Surrogate-model predictions

Crystal  Method  Remark  Result
Im-3m W(110) on Fm-3m HoTe(100)  ML-r2SCAN+rVV10  -  separation work 2.2 J m-2
film of delafossite PtCoO₂ (11-20) on tetragonal Mn₂Au (110)  ML-r2SCAN+rVV10  -  separation work 2.83 J m-2
film of bct In (001) on hexagonal Hf₂S (10-12)  ML-r2SCAN+rVV10  -  separation work 2.62 J m-2
IrO₂ (101)–Pd (001) interface  ML-r2SCAN+rVV10  this method has passed no lab check, and failed one on pairs that react  ideal work of separation (W_sep) 2.52 J m-2
film of tetragonal YSi₂ (101) on rhombohedral CaCO₃ (10-14)  ML-r2SCAN+rVV10  this method failed a lab check: work of separation  separation work 0.82 J m-2
Pbcn V2C(010) on I-42d SiO2(101)  ML-r2SCAN+rVV10  this method failed a lab check: work of separation  separation work 2.98 J m-2
film of WC-type ZrTe (11-20) on hexagonal Ti (0001)  ML-r2SCAN+rVV10  -  separation work 2.72 J m-2
HfN (001)–Pb (111) interface  ML-r2SCAN+rVV10  this method has passed no lab check, and failed one on pairs that react  ideal work of separation (W_sep) 1.47 J m-2